Rough figures, taken from calculations and perturbed at random

| Crystal | Symmetry | System | Functional | Remark | Result |
|---|---|---|---|---|---|
| beta-Si3N4 | P63/m | Si at a site normally held by N directly beside P substituting for Si | approximate HSE06 | P_Si–Si_N(-1) can rearrange into a lower defect; P_Si–Si_N can rearrange into a lower defect | energy lowering upon pairing, P_Si(0) + Si_N(-1) → P_Si–Si_N(-1) 5.11 eV |
| monoclinic HfO2 | - | complex of scandium in place of one hafnium atom and tin on the hafnium site | approximate HSE06 | - | binding energy (positive if they attract) (Sc_Hf(0) + Sn_Hf(0) → Sc_Hf–Sn_Hf(0)) 0.23 eV |
| wurtzite GaN | P63mc | V_Ga-F_i complex | approximate HSE06 | v_Ga–F_i can rearrange into a lower defect; F_i can rearrange into a lower defect | reaction energy gain for v_Ga(-1) + F_i(-1) → v_Ga–F_i(-2) 1.3 eV |
| monoclinic ZrO2 | - | interstitial H next to interstitial O | approximate HSE06 | - | complex binding energy for total charge -3 0 eV |
| 4H-SiC | - | Cl on C's site next to Ti on Si's site | approximate HSE06 | - | association energy for Cl_C(-1) + Ti_Si(0) → Cl_C–Ti_Si(-1) 0.89 eV |
| α-Al2O3 | R-3c | complex of substitutional yttrium on the aluminum sublattice and the oxygen vacancy | approximate HSE06 | - | E_B (neutral) 1.39 eV |